AlGaAs (18.75% Al)/InAlP (37.5% In) heterostructure (substrate: GaAs(001))
functional: ML-HSE06+SOC
remark: this method failed a lab check
valence band offset (Al0.1875Ga0.8125As relative to In0.375Al0.625P): 0.7 eV